# Neural-network predictions (not first-principles results)

OsCoReB₆ (031) surface (#38) by ML-r²SCAN -> surface energy γ 2.72 J/m2